# ML estimates for known or invented materials (not first-principles results)

ML-r²SCAN+SOC run on K7Rb7Cd2Ag2Br20 (P2/m) finished: k-linear conduction-band spin-splitting coefficient = 0.0000 eV Å
ML-r²SCAN+SOC run on RbSr₃SbO₆ (R3̄c) finished: k-linear conduction-band spin-splitting coefficient = 0.0000 eV Å
ML-r²SCAN+SOC run on C11H10Sb4O3 (P-1) finished: k-linear conduction-band spin-splitting coefficient = 0.0000 eV Å
ML-r²SCAN+SOC run on SnPbWO₅ (Cmcm) finished: k-linear conduction-band spin-splitting coefficient = 0.0000 eV Å
ML-r²SCAN+SOC run on ScAsO₃ (C2) finished: k-linear conduction-band spin-splitting coefficient = 0.0704 eV Å
ML-r²SCAN+SOC run on C3H5N13O2 (Amm2) finished: k-linear conduction-band spin-splitting coefficient = 0.0085 eV Å
ML-r²SCAN+SOC run on Tl₂LaAcO₄ (P2/m) finished: k-linear conduction-band spin-splitting coefficient = 0.0000 eV Å
ML-r²SCAN+SOC run on BeAs2O6 (P-31m) finished: k-linear conduction-band spin-splitting coefficient = 0.0000 eV Å
ML-r²SCAN+SOC run on (BF₃)(PF₃) (P2₁) finished: k-linear conduction-band spin-splitting coefficient = 0.0563 eV Å
ML-r²SCAN+SOC run on Li₃TaTe₄ (P4̄3m) finished: k-linear conduction-band spin-splitting coefficient = 0.1496 eV Å
ML-r²SCAN+SOC run on LiYO₂ (R3̄m) finished: k-linear conduction-band spin-splitting coefficient = 0.0000 eV Å
ML-r²SCAN+SOC run on LiTlTcBr₆ (P3̄1c) finished: k-linear conduction-band spin-splitting coefficient = 0.0000 eV Å
ML-r²SCAN+SOC run on K7O2ICl2 (I4/mmm) finished: k-linear conduction-band spin-splitting coefficient = 0.0000 eV Å
ML-r²SCAN+SOC run on Sn₂MoO₄(VO₄)₂ (Pbcn) finished: k-linear conduction-band spin-splitting coefficient = 0.0000 eV Å
ML-r²SCAN+SOC run on InPaGe₂O₈ (I4̄m2) finished: k-linear conduction-band spin-splitting coefficient = 0.1907 eV Å
ML-r²SCAN+SOC run on SrCd₂V₂O₈ (R3̄) finished: k-linear conduction-band spin-splitting coefficient = 0.0000 eV Å
ML-r²SCAN+SOC run on NaZnHSe (R3̄m) finished: k-linear conduction-band spin-splitting coefficient = 0.0000 eV Å
ML-r²SCAN+SOC run on NaBeP (P4/nmm) finished: k-linear conduction-band spin-splitting coefficient = 0.0000 eV Å
ML-r²SCAN+SOC run on SrTiIrO₆ (P312) finished: k-linear conduction-band spin-splitting coefficient = 0.2589 eV Å
ML-r²SCAN+SOC run on C₈H₁₇ClF₂N₃S₂P (P1̄) finished: k-linear conduction-band spin-splitting coefficient = 0.0000 eV Å
ML-r²SCAN+SOC run on CaZrTi₂O₇ (P1̄) finished: k-linear conduction-band spin-splitting coefficient = 0.0000 eV Å
ML-r²SCAN+SOC run on CaAl₁₆Zn₇Te₃₂ (Pbcn) finished: k-linear conduction-band spin-splitting coefficient = 0.0000 eV Å
ML-r²SCAN+SOC run on Sr₂AlBi₂ (P1̄) finished: k-linear conduction-band spin-splitting coefficient = 0.0000 eV Å
ML-r²SCAN+SOC run on TeAlSb₂ (C2/c) finished: k-linear conduction-band spin-splitting coefficient = 0.0000 eV Å
ML-r²SCAN+SOC run on Na₃ScGe₂O₇ (P6₃/mmc) finished: k-linear conduction-band spin-splitting coefficient = 0.0000 eV Å
ML-r²SCAN+SOC run on AgRhO₂ (P6̄m2) finished: k-linear conduction-band spin-splitting coefficient = 0.0151 eV Å
ML-r²SCAN+SOC run on Cs₂KGa₃F₁₂ (R3̄m) finished: k-linear conduction-band spin-splitting coefficient = 0.0000 eV Å
ML-r²SCAN+SOC run on RaMo₂O₆ (P3̄1m) finished: k-linear conduction-band spin-splitting coefficient = 0.0000 eV Å
ML-r²SCAN+SOC run on Cs2TlMn2Cl7 (I4/mmm) finished: k-linear conduction-band spin-splitting coefficient = 0.0000 eV Å
ML-r²SCAN+SOC run on RbK2Ag3Sb2 (R-3m) finished: k-linear conduction-band spin-splitting coefficient = 0.0000 eV Å
ML-r²SCAN+SOC run on Ca₄Nb₂O₉ (P1̄) finished: k-linear conduction-band spin-splitting coefficient = 0.0000 eV Å
ML-r²SCAN+SOC run on AgWAsO₆ (P3̄1c) finished: k-linear conduction-band spin-splitting coefficient = 0.0000 eV Å